ML-r2SCAN+rVV10 gives tetragonal Na2Rh2SnO6 (P-4, No. 81) an incompressibility of 105 GPa.
ML-r²SCAN gives orthorhombic Ba2HfReN5 (Pbcn, No. 60) an incompressibility of 83 GPa.